{"compound": "Ca₂Zn₃", "space_group": "Pnna", "method": "ML-r2SCAN+rVV10", "Fermi-surface rms average of vF [×10⁵ m/s]": 4.9}
{"compound": "Ni₂GaPO₆", "space_group": "R3", "method": "ML-r2SCAN+U and HSE06", "largest ωLO among the polar modes [cm^-1]": 917}
{"compound": "Ba₂TiNb₄O₉", "space_group": "P4/mmm", "method": "ML-r²SCAN", "longitudinal acoustic velocity [km/s]": 7.2}
{"compound": "Cu₂ZnTe₆", "space_group": "P-31m", "method": "ML-r2SCAN+rVV10", "Young's modulus (Y) [GPa]": 56}
{"compound": "Sr₅TiTeAs₄", "space_group": "P-62m", "method": "ML-r2SCAN+rVV10 and r2SCAN", "maximum TSM electromechanical coupling k² [%]": 1}
{"compound": "NaCaAs", "space_group": "P-62m", "method": "ML-r2SCAN+rVV10 shifted to the HSE06 gap", "n(E ⊥ c) at 589 nm": 3.2}
{"compound": "Mn6RuPt", "space_group": "P4/mmm", "method": "ML-r²SCAN", "Young's modulus (Y) [GPa]": 193}
{"compound": "ZnFeSi", "space_group": "P-62m", "method": "ML-r²SCAN", "density of states at the Fermi level [per eV per atom]": 0.35}